Estimated by a model fitted to DFT

We ran ML-predicted r²SCAN+rVV10 on wurtz-stannite AgCd₂GaS₄(110) grown on wurtz-stannite Cu₂MgSiSe₄(110) and found that its W_sep is 0.78 J m⁻².
We ran ML-predicted r²SCAN+rVV10 on Im-3m V(100) on Pnma Cr3C2(001) and found that its W_sep is 4.89 J m⁻².
When P63/mmc Co(0001) on Pm-3m FeNi3(110) is calculated with ML-predicted r²SCAN+rVV10, the W_sep is 4.22 J m⁻².
We ran ML-predicted r²SCAN+rVV10 on 3C-Ag(111) grown on orthorhombic Y₄C₅(010) and found that its W_sep is 1.87 J m⁻².
We ran ML-predicted r²SCAN+rVV10 on P-6m2 WN(10-10) on Fm-3m Co2MnGe(100) and found that its W_sep is 3.44 J m⁻².
We ran ML-predicted r²SCAN+rVV10 on ζ-Fe2N-type divanadium carbide (010) grown on anticotunnite cesium sulfide (001) (remark: this method failed a lab check: work of separation) and found that its W_sep is 1.31 J m⁻².
When hexagonal magnesium(10-10) grown on rhombohedral Pt₂Te₃(0001) is calculated with ML-predicted r²SCAN+rVV10, the W_sep is 0.83 J m⁻².
When full-Heusler Co₂MnAl(110) grown on orthorhombic antimony trisulfide (100) is calculated with ML-predicted r²SCAN+rVV10 (remark: this method failed a lab check: work of separation), the W_sep is 1.7 J m⁻².
When tetragonal zinc germanium phosphide (100) grown on orthorhombic calcium titanate (010) is calculated with ML-predicted r²SCAN+rVV10, the W_sep is 1.09 J m⁻².
When cubic lanthanum tristannide (111) grown on cubic lithium sulfide (111) is calculated with ML-predicted r²SCAN+rVV10 (remark: this method failed a lab check: work of separation), the W_sep is 0.51 J m⁻².
When orthorhombic Ta₅B₆(111) grown on body-centered cubic sodium(100) is calculated with ML-predicted r²SCAN+rVV10, the W_sep is 1.36 J m⁻².
When orthorhombic Zr₃AlN(001) grown on cubic SrTl(100) is calculated with ML-predicted r²SCAN+rVV10, the W_sep is 2.09 J m⁻².
We ran ML-predicted r²SCAN+rVV10 on tetragonal diplatinum silicide (100) grown on cubic BaMoO₃(100) and found that its W_sep is 1.76 J m⁻².
We ran ML-predicted r²SCAN+rVV10 on F-43m CdSe(100) on Fd-3m ZnCr2O4(100) and found that its W_sep is 1.87 J m⁻².
When hexagonal lanthanum(0001) grown on hexagonal gallium(II) sulfide (0001) is calculated with ML-predicted r²SCAN+rVV10 (remark: this method failed a lab check: work of separation), the W_sep is 1.06 J m⁻².
We ran ML-predicted r²SCAN+rVV10 on orthorhombic yttrium orthoferrite (100) grown on cubic antiperovskite K₃OI(100) and found that its W_sep is 1.53 J m⁻².
We ran ML-predicted r²SCAN+rVV10 on tetragonal AgYTe₂(001) grown on monoclinic bismuth vanadate (010) and found that its W_sep is 0.95 J m⁻².
We ran ML-predicted r²SCAN+rVV10 on R-3 SbI3(01-12) on R-3m KSmS2(0001) and found that its W_sep is 0.31 J m⁻².
When Ccce AuSn4(001) on P63/mmc CuS(0001) is calculated with ML-predicted r²SCAN+rVV10, the W_sep is 1.05 J m⁻².
When Li(110) on Mo2N(100) (anti-anatase structure) is calculated with ML-predicted r²SCAN+rVV10 (remark: this method has passed no lab check, and failed one on pairs that react), the W_sep is 2.32 J m⁻².
We ran ML-predicted r²SCAN+rVV10 on tetragonal thorium oxysulfide (001) grown on cubic indium phosphide (110) and found that its W_sep is 0.78 J m⁻².
When hexagonal lithium peroxide (10-10) grown on rhombohedral KErS₂(10-14) is calculated with ML-predicted r²SCAN+rVV10, the W_sep is 0.67 J m⁻².
When orthorhombic chrome carbide (101) grown on tetragonal strontium orthotitanate (110) is calculated with ML-predicted r²SCAN+rVV10 (remark: this method failed a lab check: work of separation), the W_sep is 1.53 J m⁻².
We ran ML-predicted r²SCAN+rVV10 on P41212 SiO2(100) on Fm-3m RbBr(110) and found that its W_sep is 1.57 J m⁻².
When tetragonal molybdenum disilicide (001) grown on monoclinic Pt₃Si(10-1) is calculated with ML-predicted r²SCAN+rVV10, the W_sep is 3.45 J m⁻².
We ran ML-predicted r²SCAN+rVV10 on body-centered cubic lithium(100) grown on MgCu2-type NdPt₂(100) and found that its W_sep is 2.4 J m⁻².
We ran ML-predicted r²SCAN+rVV10 on B1 magnesium oxide (100) grown on orthorhombic PdP₂O₆(010) and found that its W_sep is 0.81 J m⁻².
We ran ML-predicted r²SCAN+rVV10 on tetragonal copper cadmium tin sulfide (001) grown on tetragonal barium tungstate (001) and found that its W_sep is 0.53 J m⁻².
We ran ML-predicted r²SCAN+rVV10 on tetragonal niobium arsenide (001) grown on tetragonal boron phosphate (100) (remark: this method failed a lab check: work of separation) and found that its W_sep is 1.14 J m⁻².
We ran ML-predicted r²SCAN+rVV10 on R-3c LaCuO3(11-20) on Pm-3m PbTiO3(110) (remark: this method failed a lab check: work of separation) and found that its W_sep is 2.85 J m⁻².
When monoclinic Co₂Al₉(101) grown on cubic cadmium selenide (110) is calculated with ML-predicted r²SCAN+rVV10 (remark: this method failed a lab check: work of separation), the W_sep is 1.12 J m⁻².
We ran ML-predicted r²SCAN+rVV10 on tetragonal barium ditelluride (100) grown on rhombohedral magnesium carbonate (10-14) and found that its W_sep is 0.43 J m⁻².